Properties predicted by machine learning for real and hypothetical materials:

crystal, symmetry, functional, remark, log moment slope with log volume
HfCrTeO₆, C2, ML-r2SCAN, -, 0.2
Sr₅Cr₄As₆WO₃₀, P31m, ML-r2SCAN+U, -, 0.2
AuPr₂IrO₆, P2₁/c, ML-r2SCAN, 4f moments left out, 0.4
Ti₄CoIn, P4/mcc, ML-r2SCAN, -, 3.3
Nb2MgRu3, R-3m, ML-r2SCAN, -, 6.3
Ni7Rh, I4/mmm, ML-r2SCAN, -, 0.8
Ba₃NdRu₂O₉, P6₃/mmc, ML-r2SCAN, 4f moments left out, 0.3
BaNi(SiO3)2, R-3, ML-r2SCAN+U, -, 0.0
Sc₂HfCo, Cmcm, ML-r2SCAN, -, 4.3
TiV₈Mo₃, P3m1, ML-r2SCAN, -, 9.3
La₂MoSbO₈, Cmmm, ML-r2SCAN+U, -, 0.3
Sr3SmRu2O9, P63/mmc, ML-r2SCAN, 4f moments left out, 0.3
CoIn₄, I4/m, ML-r2SCAN, -, 1.8
Ti₄FeAl₂O, P3̄m1, ML-r2SCAN, -, 2.5
V₄NiSi₃, I4/mcm, ML-r2SCAN, -, 6.2
Pt₄MoSi₃, I4/mcm, ML-r2SCAN, -, 3.2